Q: What does ML-r2SCAN give for amorphous Ti/Zr-doped HfO<sub>2</sub> (15 cation % Ti and 7 cation % Zr) (remark: a learned potential made the glass)?
A: The dielectric constant κ (static) is 20.7.

Q: What does ML-r2SCAN give for amorphous indium tin silicon oxide (Sn/(In+Sn+Si) = 0.34, Si/(In+Sn+Si) = 0.24) (remark: a learned potential made the glass)?
A: The dielectric constant κ (static) is 12.4.